| compound | symmetry | functional | ω<sub>p</sub> [eV] |
|---|---|---|---|
| Cu<sub>2</sub>InGeSi<sub>4</sub> | Pmn2<sub>1</sub> | ML-r2SCAN+rVV10 | 4.13 |
| PdPt<sub>6</sub>Cu | P4/mmm | ML-r2SCAN | 6.06 |
| Ba2RhPd3As4 | P-4m2 | ML-r2SCAN | 3.75 |
| Hf<sub>4</sub>ZnGa<sub>10</sub>Al | P4mm | ML-r2SCAN | 4.44 |